Estimated by a model fitted to DFT

ML-predicted DFT-HSE06 predicts that Co migration by the interstitial mechanism in BN (space group F-43m) (zinc-blende, charge 0) has a migration barrier of 0.71 eV.
ML-predicted DFT-r2SCAN predicts that interstitial Ca diffusion in 3C-CSi (space group F-43m) (+2 charge state) has a migration barrier of 2.03 eV.